Surrogate-model predictions

Ge migration by the interstitial mechanism in ZrO2 (space group P21/c) (monoclinic, charge -2) was studied in ML-r2SCAN, where its migration barrier equals 1.98 eV.
Within estimated HSE06, F on O's site next to La on Si's site in Si2N2O (space group Cmc21) (remark: shallow levels aren't counted) is found to have a (2+/1+) thermodynamic transition level below the conduction band edge of 6.47 eV.
Within ML-predicted HSE06, Hf incorporated on the B sublattice paired with Hf incorporated on the B sublattice (Hf_B–Hf_B) in c-BN (remark: shallow levels aren't counted) is found to have a (0/1−) thermodynamic transition level above the valence band edge of 5.27 eV.
Within ML-estimated r2SCAN, Ti_i diffusion in ordered zincblende In0.5Ga0.5As (singly positive) is found to have a migration barrier of 0.94 eV.